Machine-learning estimates, not calculations

Si, silver-silver pair (AgSi–AgSi) / estimated HSE06 / binding energy E_b (energy released on pairing) for Ag(Si)⁰ + Ag(Si)⁺ -> (Ag(Si)-Ag(Si))⁺ 1.63 eV
alpha-quartz O2Si (space group P3221), copper-lutetium pair (CuSi–LuSi) / estimated HSE06 / binding energy E_b (energy released on pairing) for neutral pair from neutral constituents 1.86 eV
4H-CSi, chlorine-nitrogen pair (Cl(C)–N(i)) / ML-HSE06 / binding energy E_b (energy released on pairing) for Cl(C)⁺ + N(i)⁻ -> (Cl(C)-N(i))⁰ 1.77 eV
GaN, antimony-vacancy pair (SbGa–VN) / ML-HSE06 / binding energy E_b (energy released on pairing) for Sb(Ga)²⁺ + V(N)⁻ + e⁻ -> (Sb(Ga)-V(N))⁰ 2.55 eV
molybdenite (MoS2) (space group P63/mmc), aluminum-rhenium pair (AlMo–ReMo) / ML-predicted HSE06 / binding energy E_b (energy released on pairing) for Fermi energy at the valence band edge 0.37 eV
monoclinic HfO2 (space group P21/c), Mo on Hf's site next to S on O's site / ML-HSE06 / binding energy E_b (energy released on pairing) for neutral pair from neutral constituents 0.58 eV
SeZn, fluorine-hydrogen pair (F(i)–H(i)) / ML-HSE06 / binding energy E_b (energy released on pairing) for F(i)⁻ + H(i)⁻ -> (F(i)-H(i))²⁻ -0.26 eV
HfO4Zr (space group Pc), indium-lanthanum pair (InZr–LaZr), ordered alloy / ML-HSE06 / binding energy E_b (energy released on pairing) for In(Zr)⁰ + La(Zr)⁺ -> (In(Zr)-La(Zr))⁺ 0.95 eV